Estimates, from a fitted model

For each compound: ML-estimated band gap [electronvolts]; ML-estimated zero-frequency dielectric constant; ML-estimated volume per atom [Å³/atom]; ML-estimated thermal conductivity [W/(m K)]
Er₀.₈Mn₁.₂O₃ (P6₃cm), 1.27, 15.3, 11.90, 3.5
CH6OInI3, 2.36, 6.1, 19.77, 0.9
Zn₀.₉₇Al₁.₈₈Ga₀.₁B₄, 1.39, 18.8, 9.94, 50
IrPS, 1.75, 16.7, 14.98, 22
CaSb2O4, 3.29, 9.5, 17.13, 2.4
CaMg₁.₇₁Zn₀.₂₉N₂, 2.95, 14.9, 13.49, 4.5
Cs2Sn0.97Al0.03I5.97, 1.25, 8.0, 44.4, 0.41
B₆Na₈O₁₆Sr₂Zn, 4.72, 8.7, 11.83, 1.7
Na₃PbS₇Sb₃, 1.57, 41.4, 24.4, 0.72
Ba₄P₃, 1.02, 23.8, 33.1, 0.9
Ge₀.₈Sn₀.₂S, 1.45, 26.7, 21.7, 1.0
Zn3MnNiO6, 1.89, 14.5, 10.14, 2.4
La1.4Sm0.6O3, 4.97, 24.9, 16.50, 2.3
Mg2Ga2Se5, 2.36, 10.6, 23.5, 3.0
Ca₂GeO₇Y₂, 5.41, 14.1, 13.51, 2.8
GaAs0.98N0.02, 1.27, 13.1, 22.4, 19